These calculated values have been blurred a little, so none is exact

Sc on the Si sublattice and a single Mg atom replacing Si on neighbouring sites in 4H-SiC was studied in approximate HSE06, where its energy gain upon Mg_Si(0) + Sc_Si(0) → Mg_Si–Sc_Si(0) equals -0.12 eV.
An In atom occupying a Ge site next to an In atom occupying a Ge site in diamond-cubic Ge was studied in approximate HSE06, where its binding energy at E_F = mid-gap equals -0.55 eV.
A vacancy on the Al sublattice paired with a vacancy on the O sublattice at nearest-neighbour distance in θ-Al2O3 was studied in approximate HSE06, where its charge-neutral pair binding energy equals 6.85 eV.
A nearest-neighbor pair of interstitial Na and C on the O site in low quartz (SiO2) was studied in approximate HSE06 (remark: C_O–Na_i(+3) may not be converged; C_O–Na_i(+2) may not be converged; the host may rearrange around C_O–Na_i(+3)), where its transition level below conduction band (+3/+2) equals 7.05 eV.
Within approximate HSE06, a nearest-neighbor pair of a Nb_Zr substitution and La replacing a Zr atom in monoclinic ZrO2 is found to have a transition level above valence band (0/-1) of 3.94 eV.
A nearest-neighbor pair of an extra, interstitial N atom and Ta substituting for Hf in monoclinic HfO2 (P21/c) was studied in approximate HSE06 (remark: Ta_Hf–N_i can rearrange into a lower defect; N_i(-3) can rearrange into a lower defect; the host may rearrange around N_i(-3); N_i can rearrange into a lower defect), where its binding energy of the pair in charge state -4 equals 0.33 eV.
Within approximate HSE06, the nearest-neighbour configuration of one Ag atom in place of a host Cd atom and an empty Te lattice site in zinc-blende CdTe is found to have a pair binding energy for a Fermi level at the valence band's top of 0.73 eV.
Within approximate r2SCAN, H migration by the interstitial mechanism in CaF2 (Fm-3m) (fluorite-type, charge -1) is found to have an energy barrier for diffusion (excluding formation) (in all three dimensions) of 0.74 eV.
The nearest-neighbour configuration of Be occupying one Ga site and one Ga atom in place of a host As atom in zinc-blende GaAs (F-43m) was studied in approximate HSE06, where its (+1/0) level measured from the valence band maximum equals 0.36 eV.
The nearest-neighbour configuration of an empty O lattice site and a single N atom replacing O in A-type La2O3 was studied in approximate HSE06 (remark: a level of N_O–v_O may be missing), where its thermodynamic charge transition level (+2/+1) from the valence band equals 2.29 eV.
Within approximate HSE06, a vacancy on the O site beside a missing In atom in bixbyite In2O3 (remark: the host may rearrange around v_In–v_O(+3); the host may rearrange around v_In(+1)) is found to have a binding energy (positive if they attract) (v_In(+1) + v_O(+2) → v_In–v_O(+3)) of 0.92 eV.